Machine-learning estimates, not calculations

| Compound | Space group | System | Method | Remark | Ε(+4/+2) referenced to the valence band edge [eV] |
|---|---|---|---|---|---|
| HfO2 | Pca21 | nearest-neighbour pair of I at a site normally held by O and substitutional Al on the Hf site | surrogate HSE06 | shallow levels aren't counted | 0.96 |